Machine-learning estimates, not calculations

ML-predicted r2SCAN+rVV10 gives Pnma Ir2Si(100) on I4/mcm Cr5B3(112) a work of interfacial separation of 5.07 J m⁻².

ML-predicted r2SCAN+rVV10 gives P21 Te2O5(001) on P-3m1 MgO2H2(0001) a work of interfacial separation of 0.38 J m⁻².